interface between MoTa and a-HfSiO4, with 2 O/nm² at the interface by ML-r2SCAN (remark: a learned potential made the glass; this method failed a lab check) → effective metal work function 4.26 eV